According to ML-r2SCAN meta-GGA, PdSn₂ (space group #205) has an estimated band gap of 0.00 eV.
At the ML-r2SCAN meta-GGA level, MgVFe₄ (space group #216) shows a plasma frequency of 3.71 eV.
According to ML-r2SCAN meta-GGA, a neutral Ba vacancy (V_Ba) in Cs₂BaZn₄Ga₄Sb₈O₃₂ (space group #1) (Ba-rich) has a defect formation energy of 10.84 eV.
At the ML-r2SCAN meta-GGA level, Na₇BiC₃SeS₁₀ (space group #81) shows an estimated band gap of 1.80 eV.
At the ML-r2SCAN+rVV10 level, amorphous S69Na14Al8Zn9 oxide (remark: a learned potential made the glass) shows a formation energy of -1.95 eV/atom.
According to ML-HSE06 + spin-orbit coupling, the GaSb–GaAsSb (Sb content 62.5%) heterointerface, pseudomorphic on ZnTe(001) (remark: this method failed a lab check) has an electron barrier from the first layer into the second of -0.37 eV.
According to ML-r2SCAN meta-GGA, BaRuCl₄ (space group #18) has a shear modulus of 12.5 GPa.
According to ML-r2SCAN meta-GGA, O in Pt at 500 K has a free energy of segregation to grain boundaries of -0.55 eV.
At the ML-r2SCAN meta-GGA level, the LaY₂Zr(112̄0) surface (space group #160) shows a work function of 3.15 eV.
According to ML-r2SCAN, quasi-harmonic to first order, ZrTa₂C₃ (space group #164) has a mean linear thermal expansion at 300 K by r2SCAN of 5.9 10⁻⁶/K.
According to an ML model of the study of a defect (r2SCAN+rVV10, against HSE06's band edges), an interstitial Fe atom (Feᵢ) in GaGe₂As (space group #122) (remark: further charges may be stable) has a defect's formation energy in mid-gap, under the growth that favours it of 2.51 eV.
According to ML-r2SCAN+U, CoGeF₄ (space group #31) has an energy of formation of -2.23 eV/atom.
According to ML-r2SCAN+U, Si3TeS8 (space group P63mc) has a hole mass of 1.46 m_e.
According to an ML model of the study of a defect (r2SCAN, against HSE06's band edges), Ga on the Hf site (Ga_Hf) in PbHfS₃ (space group #62) (remark: further charges may be stable) has a defect's formation energy in mid-gap, under the growth that favours it of 0.72 eV.
According to an ML model of a dielectric-dependent hybrid + spin-orbit coupling, the KTaO₃–SrSnO₃ heterointerface, pseudomorphic on PrScO₃(001) (remark: this method failed a lab check) has an electron barrier from the first layer into the second of 0.17 eV.
At the ML-r2SCAN with HSE06 band edges level, the ReSi/ZnO(0001̄) interface (remark: this method failed a lab check) shows an electron barrier of -0.02 eV.
At the ML-r2SCAN with HSE06 band edges level, the Pd₃Sn/AlSb(001) interface (remark: this method failed a lab check) shows an electron barrier of 0.94 eV.
According to ML-r2SCAN meta-GGA, the Rb₂IrN₂(011̄2) surface (space group #164) has a work function of 1.92 eV.
At the ML-r2SCAN meta-GGA level, MnAl₅GaFe₄ (space group #3) shows an energy of formation of -0.18 eV/atom.
According to ML-r2SCAN meta-GGA, Ta₁₂V₈CrAu₂ (space group #139) has a shear modulus of 65 GPa.
According to ML-r2SCAN meta-GGA, Ba₂FN (space group #166) has a hole mass of 3.3 m_e.
According to ML-r2SCAN meta-GGA, Si in hcp Co at 550 K has a free energy of segregation to grain boundaries of -0.26 eV.
According to ML-r2SCAN+rVV10 with HSE06 band edges, a film of cubic TiW(100) [bcc (100)] on cubic CaO(100), fit 2 (remark: this method failed a lab check) has an electron barrier of 1.00 eV.
At the ML-r2SCAN with HSE06 band edges level, Mg on Si's site in Bi2Si2O7 (space group C2/m) (in the growth that favours it most) (remark: further charges may be stable) shows a formation energy with Fermi level in mid gap of 0.63 eV.
At the ML-r2SCAN with HSE06 band edges level, RhGa on GaN(0001) (remark: this method failed a lab check) shows an electron barrier of 0.91 eV.
At the ML-r2SCAN meta-GGA level, HfS (space group #62) shows a plasma frequency of 2.39 eV.
At the ML-r2SCAN with HSE06's shift level, glassy B₀.₇₆Mg₀.₁₇Ge₀.₀₇O₁.₄₅ (remark: a learned potential made the glass; this method failed a lab check) shows an estimated Tauc gap of 6.38 eV.
According to ML-r2SCAN+rVV10, Al(111) on top of SnO2-ended cubic perovskite-structured BaSnO₃(001) (remark: this method failed a lab check) has a work of separation of 1.87 J/m².
According to ML-r2SCAN meta-GGA, the Hf₂SnN(101̄0) surface (space group #194) has a surface energy of 1.34 J/m2.
At the ML-r2SCAN meta-GGA level, glassy B₀.₅₄Nb₀.₄₆O₁.₉₆ (remark: a learned potential made the glass) shows a static dielectric constant of 11.2.
According to ML-r2SCAN with HSE06 band edges, the YC₂/H-terminated diamond(110) interface (remark: this method failed a lab check) has an electron barrier of 4.25 eV.
According to ML-r2SCAN with HSE06 band edges, Mg on the Si site (Mg_Si) in SiC (space group #186) (in the growth that favours it most) (remark: further charges may be stable) has a formation energy with Fermi level in mid gap of 3.21 eV.